Estimates for ideal, clean interfaces

Formula	Functional	Remark	Result
Fm-3m Yb(111) on Cmcm Nb2B3(111)	estimated r2SCAN+rVV10	-	interface separation energy 2.64 J m-2
tetragonal CuInS2(110) on top of cubic BaF2(110)	estimated r2SCAN+rVV10	-	interface separation energy 0.59 J m-2
Al(001)/W-ended CuAl2-structured W2B(001) interface	estimated r2SCAN+rVV10	this method has passed no lab check, and failed one on pairs that react	work of interfacial separation per unit area 4.45 J m-2
tetragonal Mn2Au(001) on top of tetragonal MnF2(101)	estimated r2SCAN+rVV10	this method failed a lab check: work of separation	interface separation energy 1.34 J m-2
orthorhombic ZrGe2(001) on top of rhombohedral Ti2O3(11-20)	estimated r2SCAN+rVV10	-	interface separation energy 1.43 J m-2
Pm-3n V3Sb(111) on Fm-3m ZrO2(111)	estimated r2SCAN+rVV10	this method failed a lab check: work of separation	interface separation energy 2.08 J m-2
cubic Co2MnSi(110) on top of TiSi2(111) [Fddd]	estimated r2SCAN+rVV10	-	interface separation energy 3.12 J m-2
cubic CaS(100) on top of cubic VFeSb(110)	estimated r2SCAN+rVV10	-	interface separation energy 0.82 J m-2
orthorhombic Pd3S(001) on top of tetragonal TiAlN2(001) [rock salt (100)]	estimated r2SCAN+rVV10	-	interface separation energy 2.24 J m-2
Fm-3m Au(110) on Fd-3m Ge(110)	estimated r2SCAN+rVV10	this method failed a lab check: work of separation	interface separation energy 2.03 J m-2
trigonal SiTe2(0001) on top of orthorhombic LiC(101)	estimated r2SCAN+rVV10	this method failed a lab check: work of separation	interface separation energy 0.32 J m-2
cubic ScF3(110) on top of orthorhombic Pb3O4(100)	estimated r2SCAN+rVV10	-	interface separation energy 0.8 J m-2
cubic TbZn(100) on top of tetragonal TiAl(101)	estimated r2SCAN+rVV10	-	interface separation energy 2.97 J m-2
P-3m1 TiSe2(0001) on Pm-3n Nb3Te(111)	estimated r2SCAN+rVV10	-	interface separation energy 2.19 J m-2
cubic V(110) on top of cubic Fe(111)	estimated r2SCAN+rVV10	-	interface separation energy 5.37 J m-2
orthorhombic Na2PtO2(001) on top of orthorhombic Bi2Al4O9(010)	estimated r2SCAN+rVV10	-	interface separation energy 0.79 J m-2
cubic AlP(110) on top of orthorhombic La2TiO5(100)	estimated r2SCAN+rVV10	-	interface separation energy 2.28 J m-2
orthorhombic HfGe2(021) on top of rhombohedral Ge4As2Te7(0001)	estimated r2SCAN+rVV10	this method failed a lab check: work of separation	interface separation energy 0.52 J m-2
cubic Ag(110) on top of orthorhombic PtGeSe(010)	estimated r2SCAN+rVV10	this method failed a lab check: work of separation	interface separation energy 1.32 J m-2
cubic ThP(100) on top of cubic LiF(100)	estimated r2SCAN+rVV10	this method failed a lab check: work of separation	interface separation energy 0.59 J m-2
orthorhombic SrSn(010) on top of tetragonal CuBS2(103)	estimated r2SCAN+rVV10	this method failed a lab check: work of separation	interface separation energy 1.03 J m-2
hexagonal Cd(0001) on top of tetragonal SrZnF4(112)	estimated r2SCAN+rVV10	this method failed a lab check: work of separation	interface separation energy 0.42 J m-2
cubic Mg2Ge(110) on top of orthorhombic Sc2Se3(001)	estimated r2SCAN+rVV10	-	interface separation energy 0.81 J m-2
cubic Ag(111) on top of cubic ZnTe(111)A	estimated r2SCAN+rVV10	this method failed a lab check: work of separation	interface separation energy 0.86 J m-2